Estimated by a model fitted to DFT

hexagonal YSF(10-10)/rhombohedral NaYS2(10-14) interface / ML-predicted r²SCAN+rVV10 / work of separation W_sep: 0.48 J m⁻²
rhombohedral RbYS2(10-11)/cubic Li2Te(111) interface / ML-predicted r²SCAN+rVV10 / work of separation W_sep: 0.43 J m⁻²
rhombohedral B6P(0001)/TiO2(101) (I41/amd) interface / ML-predicted r²SCAN+rVV10 / work of separation W_sep: 2.53 J m⁻²
hexagonal BaAg5(10-10)/orthorhombic Sr3P4(110) interface / ML-predicted r²SCAN+rVV10 (remark: this method failed a lab check: work of separation) / work of separation W_sep: 1.07 J m⁻²